Machine-learning estimates, not calculations

[estimated r2SCAN+rVV10] La3TaO7(001)/cubic GaN(110) junction: work of separation = 1.6 J/m²
[estimated r2SCAN+rVV10] P4/mmm CoPt(001) on P63mc ZnO(10-10) (remark: this method failed a lab check: work of separation): work of separation = 2 J/m²
[estimated r2SCAN+rVV10] NbP(103)/CaMg2As2(0001) junction (remark: this method failed a lab check: work of separation): work of separation = 1.2 J/m²
[estimated r2SCAN+rVV10] ZrTe2(0001)/CoSi(111) junction: work of separation = 1.3 J/m²
[estimated r2SCAN+rVV10] MgBr2(0001)/ZnSnF6(01-12) junction: work of separation = 0.2 J/m²
[estimated r2SCAN+rVV10] Pnma SrNbO3(010) on Fm-3m CaSe(100) (remark: this method failed a lab check: work of separation): work of separation = 1.5 J/m²
[estimated r2SCAN+rVV10] NiSi2(110)/SiS2(010) junction (remark: this method failed a lab check: work of separation): work of separation = 0.2 J/m²
[estimated r2SCAN+rVV10] Co(0001) coating on Mo2C(110) (remark: this method has passed no lab check, and failed one on pairs that react): work of separation = 3.9 J/m²
[estimated r2SCAN+rVV10] Cd2GeAs4(100)/Sb2Te3(0001) junction: work of separation = 0.4 J/m²
[estimated r2SCAN+rVV10] P63mc MoN(11-20) on Fd-3m Ge(110) (remark: this method failed a lab check: work of separation): work of separation = 2.3 J/m²
[estimated r2SCAN+rVV10] Ti2AlC(0001)/Mo3Te4(10-11) junction: work of separation = 2.6 J/m²
[estimated r2SCAN+rVV10] P3121 Se(10-10) on P-3m1 Ba5Ta4O15(0001): work of separation = 0.4 J/m²
[estimated r2SCAN+rVV10] Cmcm HfSi2(010) on P4/mmm NbRu(110): work of separation = 4.9 J/m²
[estimated r2SCAN+rVV10] Fm-3m Pt(110) on I-42d AgInSe2(101) (remark: this method failed a lab check: work of separation): work of separation = 2.2 J/m²
[estimated r2SCAN+rVV10] BaMoO4(112)/AgScSe2(10-14) junction: work of separation = 0.5 J/m²
[estimated r2SCAN+rVV10] BaMoO4(001)/rhombohedral Al2O3(0001) junction: work of separation = 1.2 J/m²
[estimated r2SCAN+rVV10] Pbam PbZrO3(001) on I-42d MgGeAs2(001): work of separation = 1 J/m²
[estimated r2SCAN+rVV10] Im-3m K(111) on Fd-3m MgCu2(111): work of separation = 1.1 J/m²
[estimated r2SCAN+rVV10] Ba(110) coating on Pd2Si(0001) (remark: this method has passed no lab check, and failed one on pairs that react): work of separation = 2 J/m²
[estimated r2SCAN+rVV10] MoP2(111)/Ti(10-10) junction: work of separation = 4.4 J/m²
[estimated r2SCAN+rVV10] Fd-3m TiW(111) [bcc (111)] on R-3m Ca2PI(0001) (remark: this method failed a lab check: work of separation): work of separation = 0.6 J/m²
[estimated r2SCAN+rVV10] P6/mmm TiB2(10-12) on F-43m TiPtSn(110) (remark: this method failed a lab check: work of separation): work of separation = 3.5 J/m²
[estimated r2SCAN+rVV10] HfGeO4(001)/KCl(100) junction: work of separation = 0.3 J/m²
[estimated r2SCAN+rVV10] MgO(100)/Lu2SiO5(20-1) junction: work of separation = 1 J/m²
[estimated r2SCAN+rVV10] SiSe2(010)/As2Se3(010) junction: work of separation = 0.2 J/m²
[estimated r2SCAN+rVV10] Al(110)/Ga2Te5(100) junction (remark: this method failed a lab check: work of separation): work of separation = 0.8 J/m²
[estimated r2SCAN+rVV10] Fd-3m ScNi2(100) on Pnma PdSi(111): work of separation = 3.8 J/m²
[estimated r2SCAN+rVV10] RuAl(111)/cubic La(111) junction: work of separation = 4.4 J/m²
[estimated r2SCAN+rVV10] Zr3Al3C5(0001)/tetragonal MoO2(001) junction: work of separation = 2.6 J/m²
[estimated r2SCAN+rVV10] GdSb(100)/HfB2(0001) junction: work of separation = 2.9 J/m²
[estimated r2SCAN+rVV10] YSe(100)/ZnAl2O4(100) junction (remark: this method failed a lab check: work of separation): work of separation = 2.5 J/m²
[estimated r2SCAN+rVV10] RuAl(100)/Sb2Te(0001) junction: work of separation = 3.5 J/m²